Surrogate-model predictions

Pm-3m LiTl(110) on Im-3m Li(100)
functional: ML-r2SCAN+rVV10
work of separation: 1 J/m²

monoclinic TaON(111) covered by orthorhombic ZrSi(001)
functional: ML-r2SCAN+rVV10
remark: this method failed a lab check: work of separation
work of separation: 2 J/m²

tetragonal CuBSe$_2$(101) covered by rhombohedral LaCuO$_3$(01$\bar{1}$2)
functional: ML-r2SCAN+rVV10
remark: this method failed a lab check: work of separation
work of separation: 1.4 J/m²

tetragonal KrF$_2$(112) covered by orthorhombic PtGe$_2$(010)
functional: ML-r2SCAN+rVV10
remark: this method failed a lab check: work of separation
work of separation: 3.5 J/m²

cubic LuNiSb(110) covered by monoclinic Cu$_2$SiSe$_3$(010)
functional: ML-r2SCAN+rVV10
work of separation: 1.6 J/m²

Ta$_2$C(01$\bar{1}$2)–Pb(001) interface
functional: ML-r2SCAN+rVV10
remark: this method has passed no lab check, and failed one on pairs that react
work of separation: 2.2 J/m²

orthorhombic CoB(001) covered by hcp Os(10$\bar{1}$0)
functional: ML-r2SCAN+rVV10
work of separation: 5.1 J/m²

cubic RbHgF$_3$(100) covered by tetragonal NbAs(101)
functional: ML-r2SCAN+rVV10
remark: this method failed a lab check: work of separation
work of separation: 2.6 J/m²

rhombohedral RbSmO$_2$(10$\bar{1}$4) covered by cubic ScB$_{12}$(110)
functional: ML-r2SCAN+rVV10
remark: this method failed a lab check: work of separation
work of separation: 1.6 J/m²

hexagonal Cd(0001) covered by B$_{27}$-TiB(101)
functional: ML-r2SCAN+rVV10
work of separation: 2.6 J/m²

Pm-3m ScPt(110) on P-3m1 Tm2O2S(0001)
functional: ML-r2SCAN+rVV10
remark: this method failed a lab check: work of separation
work of separation: 2.1 J/m²

cubic PrN(100) covered by hexagonal Ta$_2$AlC(0001)
functional: ML-r2SCAN+rVV10
remark: this method failed a lab check: work of separation
work of separation: 2.6 J/m²